Formula	Symmetry	Method	Electron effective mass [m_0]
InGaSiTeSe	P-4m2	ML-r2SCAN meta-GGA	0.15
Gd2NCl3	Pbcn	ML-r²SCAN+rVV10	10